* Ni2SiCd (331) surface (space group Fdd2): ML-r2SCAN surface formation energy 1.3 J m-2
* PdP2S6 (010) surface (space group C2): ML-r²SCAN+rVV10 surface formation energy 0.3 J m-2
* WCaBa2O6 (112) surface (space group P21/c): ML-r²SCAN+rVV10 surface formation energy 1.3 J m-2
* AgSb4Se7 (10-11) surface (space group P-3m1): ML-r²SCAN+rVV10 surface formation energy 0.4 J m-2